1. Zn2CdSeS2 in P-42c: ML-r2SCAN+rVV10 valence-band density-of-states effective mass 1.6 m₀
2. ZnHgAs4 in C2: ML-DFT (r2SCAN) Pugh's ratio B/G 1.9